According to ML-HSE06 + SOC, the interface of Ga0.6875Al0.3125Sb with GaSb0.8125As0.1875, (001) orientation, at the in-plane lattice constant of GaSb (remark: this method failed a lab check) has a hole barrier from the first layer into the second of -0.1 eV.
According to ML-r²SCAN, amorphous Al74Y26 oxide (remark: a learned potential made the glass) has a formation energy of -3.3 eV/atom.
At the ML-r2SCAN+rVV10 level, amorphous Ti6S70Te24 (remark: a learned potential made the glass) shows a formation energy of 0.0 eV/atom.
According to ML-r²SCAN, the (1 1 2) facet of SrCaOTe (P4/nmm, no. 129) has an ionization energy of 3.8 eV.
According to ML-r2SCAN+rVV10 with HSE06 band edges, Li at the Cd position in CdIn4P4Se (R3m, no. 160) (at the defect's most favorable μ limit) (remark: further charges may be stable) has a formation energy with Fermi level in mid gap of 0.6 eV.
According to ML-r2SCAN+rVV10, Rh2GeBi3 (Pm, no. 6) has an estimated band gap of 0.0 eV.
According to ML-r2SCAN+rVV10, Ba8AgP5 (I-4, no. 82) has an electron effective mass of 1.9 electron masses.
At the ML-r²SCAN level, the (1 1 0) facet of CoSb2 (I4/mcm, no. 140) shows a work function of 4.6 eV.
At the ML-r²SCAN level, RbLaCu2F8 (I422, no. 97) shows an electron effective mass of 21 electron masses.
At the ML-r2SCAN with HSE06's shift level, La2O3-MgO-HfO2 glass (molar ratio 24.2:43.5:32.3) (remark: a learned potential made the glass; this method failed a lab check) shows an estimated Tauc gap of 5.4 eV.
According to ML-r2SCAN+rVV10, the (10-10) facet of Zr6GaTe2 (P-62m, no. 189) has a surface energy of 1.5 J/m².
According to ML-r²SCAN, Se66Sr30As4 glass (remark: a learned potential made the glass) has a static dielectric constant of 14.